Learned estimates of DFT results for real and hypothetical materials

With ML-r²SCAN+rVV10, we obtain for hexagonal La<sub>3</sub>Pu<sub>8</sub>Ge<sub>2</sub>Te<sub>6</sub>As<sub>3</sub> (P-6m2) a predicted E<sub>g</sub> of 0.00 eV.

With ML-r²SCAN+U, we obtain for rhombohedral MgWF<sub>6</sub> (R-3) a CBM effective mass of 29 m0.

With ML-r²SCAN+rVV10, we obtain for orthorhombic Ca<sub>2</sub>HgAsP (Cmc2<sub>1</sub>) a CBM effective mass of 0.158 m0.

Calculations on Pnma GdAlO<sub>3</sub>(100) grown on Fm-3m PbSe(110) with ML-r²SCAN+rVV10 with HSE06 band edges (remark: 4f levels left out) yield a valence band discontinuity ΔE<sub>v</sub> (positive if higher in the film) of -3.09 eV.

With ML-r²SCAN+rVV10, we obtain for the (121) surface plane of tetragonal RbSH (rubidium hydrogen sulfide) (I4/m) an ionization energy of 4.63 eV.

With ML-DFT-r2SCAN, we obtain for tetragonal Cd<sub>10</sub>Co<sub>7</sub>SiNi<sub>2</sub> (P4/m) a shear modulus of elasticity of 38.5 GPa.

Calculations on the monoclinic Ba<sub>3</sub>Sc<sub>2</sub>In<sub>2</sub>Ga<sub>12</sub>O<sub>27</sub>(11-1) surface (C2/c) (from the bulk band edges) with ML-DFT-r2SCAN yield an ionization energy of 6.58 eV.

With ML-r²SCAN+rVV10, we obtain for CsCuAuNbTe4 (Pna21) a K<sub>0</sub> of 21.6 GPa.

Calculations on the cubic Au<sub>2</sub>HfAl(110) surface (Fm-3m) with ML-DFT-r2SCAN yield a surface energy γ of 1.34 J/m^2.

Calculations on the monoclinic Ca<sub>2</sub>La(CO<sub>3</sub>)<sub>3</sub>F(001) surface (P2<sub>1</sub>/m) (from the bulk band edges) with ML-DFT-HSE06 yield an ionization energy of 7.58 eV.

With an ML model of a dielectric-dependent hybrid + spin-orbit coupling, we obtain for the interface of La<sub>0.5</sub>Bi<sub>0.5</sub>GaO<sub>3</sub> with KTaO<sub>3</sub> (substrate: K<sub>0.5</sub>Ag<sub>0.5</sub>NbO<sub>3</sub>(001)) (remark: this method failed a lab check) a conduction band discontinuity ΔE<sub>c</sub> (positive if higher in the second layer) of -1.02 eV.

Calculations on amorphous B27Zr34Mo33H6 at 2.179 g/cm³ with ML-r²SCAN+rVV10 (remark: a learned potential made the glass) yield a formation energy per atom of -0.08 eV per atom.

With ML-DFT-r2SCAN, we obtain for monoclinic MgRhGa<sub>2</sub> (P2<sub>1</sub>/c) a ΔE<sub>f</sub> of -0.55 eV per atom.

With ML-r²SCAN with HSE06 band edges, we obtain for the F<sub>S</sub> defect in tetragonal CuMg<sub>2</sub>GaS<sub>4</sub> (I-42m) (remark: further charges may be stable) an ε(0/−) − E<sub>v</sub> of 2.02 eV.

With ML-HSE06 + spin-orbit coupling, we obtain for the interface of Si with SiSn (Sn fraction 0.96875) (substrate: Si<sub>0.25</sub>Ge<sub>0.75</sub>(001)) (remark: this method failed a lab check) a valence band discontinuity ΔE<sub>v</sub> (positive if higher in the first layer) of -1.00 eV.

With ML-DFT-r2SCAN, we obtain for the tetragonal Ru<sub>2</sub>MgY(101) surface (P4mm) a surface energy γ of 1.55 J/m^2.